SrHfO₃/PbSn₀.₇₅Ti₀.₂₅O₃ heterostructure on a (001) SrSnO₃ substrate; an ML model of a dielectric-dependent hybrid+SOC (remark: this method failed a lab check); band offset VBM(SrHfO₃) − VBM(PbSn₀.₇₅Ti₀.₂₅O₃) -1.08 eV
β-In₀.₅Ga₁.₅O₃/β-Al₀.₂₅In₀.₅Ga₁.₂₅O₃ heterostructure on a (010) β-Ga₂O₃ substrate; an ML model of a dielectric-dependent hybrid+SOC (remark: this method failed a lab check); band offset VBM(β-In₀.₅Ga₁.₅O₃) − VBM(β-Al₀.₂₅In₀.₅Ga₁.₂₅O₃) -0.10 eV
NaNbO3/KTaO3 on Ba0.5Sr0.5TiO3(001); an ML model of a dielectric-dependent hybrid+SOC (remark: this method failed a lab check); band offset VBM(NaNbO₃) − VBM(KTaO₃) 0.18 eV
β-Al0.25Ga1.75O3/β-Ga2O3 on β-In0.5Ga1.5O3(001); an ML model of a dielectric-dependent hybrid+SOC (remark: this method failed a lab check); band offset VBM(β-Al₀.₂₅Ga₁.₇₅O₃) − VBM(β-Ga₂O₃) 0.02 eV